Estimates from a network trained on simulations for known or invented materials

Os(0001) on BeAl2O4(100) (olivine structure); ML-r2SCAN+rVV10 with HSE06 band edges; electron barrier: 5.38 eV